# Predictions of a model fitted to DFT for real and hypothetical materials

P21 AsS2(100) on P2/c ScNbO4(110) / ML-r2SCAN+rVV10 (remark: this method failed a lab check) / work of separation: 0.4 J/m²
P-62m Pd2Si(10-10) on Fm-3m SrO(100) / ML-r2SCAN+rVV10 (remark: this method failed a lab check) / work of separation: 1.3 J/m²
Cmc21 Mg2PN3(100) on P-3m1 HfTe2(0001) / ML-r2SCAN+rVV10 (remark: this method failed a lab check) / work of separation: 0.5 J/m²
Fm-3m NbN(100) on P-4m2 AlGaAs2(001) [zincblende (100)] / ML-r2SCAN+rVV10 (remark: this method failed a lab check) / work of separation: 1.1 J/m²
tetragonal SrAu2O4 (110) on a monoclinic Sr2B2O5 (001) substrate / ML-r2SCAN+rVV10 (remark: this method failed a lab check) / work of separation: 1.5 J/m²
B2 TbMg (100) on a rhombohedral Y6WO12 (11-20) substrate / ML-r2SCAN+rVV10 (remark: this method failed a lab check) / work of separation: 1.8 J/m²
P63/mmc WS2(0001) on Pn-3m Ag2O(100) / ML-r2SCAN+rVV10 (remark: this method failed a lab check) / work of separation: 0.6 J/m²
rhombohedral Bi3Se4 (0001) on a hexagonal Ti2AlC (0001) substrate, coincidence cell 2 / ML-r2SCAN+rVV10 (remark: this method failed a lab check) / work of separation: 3.5 J/m²
fcc Ag (100) on an anti-bixbyite Mg3P2 (100) substrate / ML-r2SCAN+rVV10 (remark: this method failed a lab check) / work of separation: 1.2 J/m²
R-3c Ni3C(01-12) on R-3m NaN3(01-12) / ML-r2SCAN+rVV10 (remark: this method failed a lab check) / work of separation: 0.9 J/m²
orthorhombic Sb2Se3 (100) on a tetragonal YSi2 (001) substrate / ML-r2SCAN+rVV10 (remark: this method failed a lab check) / work of separation: 0.5 J/m²
Cmcm SrSn(001) on I4/mcm CuAl2(110) / ML-r2SCAN+rVV10 (remark: this method failed a lab check) / work of separation: 1.4 J/m²
δ-Ni2Si (101) on a trigonal SiO2 (10-11) substrate, coincidence cell 2 / ML-r2SCAN+rVV10 (remark: this method failed a lab check) / work of separation: 2.1 J/m²
cubic Ge (100) on a cubic BaTe (100) substrate / ML-r2SCAN+rVV10 (remark: this method failed a lab check) / work of separation: 0.6 J/m²
B27-TiB (101) on a SiC (110) [F-43m] substrate / ML-r2SCAN+rVV10 (remark: this method failed a lab check) / work of separation: 4.3 J/m²
monoclinic ZrS3 (001) on an α-Ge3N4 (10-10) substrate / ML-r2SCAN+rVV10 (remark: this method failed a lab check) / work of separation: 0.6 J/m²
cubic BaF2 (110) on a β-TeO3 (0001) substrate / ML-r2SCAN+rVV10 (remark: this method failed a lab check) / work of separation: 0.8 J/m²
bcc Mo (110) on a perovskite LaLuO3 (100) substrate / ML-r2SCAN+rVV10 (remark: this method failed a lab check) / work of separation: 2.0 J/m²
orthorhombic CaBr2 (100) on a cubic Ca3SnO (110) substrate / ML-r2SCAN+rVV10 (remark: this method failed a lab check) / work of separation: 0.6 J/m²
monoclinic SrAl4O7 (001) on a cubic CsH (110) substrate, coincidence cell 2 / ML-r2SCAN+rVV10 (remark: this method failed a lab check) / work of separation: 1.2 J/m²
cubic PbSe (110) on a tetragonal AlInAs2 (001) [zincblende (100)] substrate / ML-r2SCAN+rVV10 (remark: this method failed a lab check) / work of separation: 0.7 J/m²
zinc-blende ZnTe (110) on an α-SrTa2O6 (100) substrate / ML-r2SCAN+rVV10 (remark: this method failed a lab check) / work of separation: 0.6 J/m²
fcc Cu (110) on a cubic TiC (100) substrate / ML-r2SCAN+rVV10 (remark: this method failed a lab check) / work of separation: 2.6 J/m²
trigonal Cs2PtC2 (10-10) on an orthorhombic Zr3AlN (001) substrate / ML-r2SCAN+rVV10 (remark: this method failed a lab check) / work of separation: 0.5 J/m²
monoclinic Nb2Se (001) on a tetragonal VNi3 (112) substrate / ML-r2SCAN+rVV10 (remark: this method failed a lab check) / work of separation: 2.4 J/m²
monoclinic YTaO4 (001) on a cubic AgCl (100) substrate / ML-r2SCAN+rVV10 (remark: this method failed a lab check) / work of separation: 0.8 J/m²
orthorhombic Zr3AlN (001) on a cubic K2O (111) substrate / ML-r2SCAN+rVV10 (remark: this method failed a lab check) / work of separation: 0.5 J/m²
P63/mmc PtSn(10-10) on Fm-3m CdO(100), fit 2 / ML-r2SCAN+rVV10 (remark: this method failed a lab check) / work of separation: 1.1 J/m²
orthorhombic AlGaN2 (100) [wurtzite (11-20)] on a hexagonal NbAu2 (10-11) substrate / ML-r2SCAN+rVV10 (remark: this method failed a lab check) / work of separation: 2.5 J/m²
monoclinic Ir4Si5 (100) on a tetragonal AlInAs2 (001) [zincblende (100)] substrate / ML-r2SCAN+rVV10 (remark: this method failed a lab check) / work of separation: 1.7 J/m²
Fm-3m CaF2(111) on R-3 BiI3(0001) / ML-r2SCAN+rVV10 (remark: this method failed a lab check) / work of separation: 0.2 J/m²
δ-Ni2Si (001) on a 6H SiC (10-10) substrate / ML-r2SCAN+rVV10 (remark: this method failed a lab check) / work of separation: 3.8 J/m²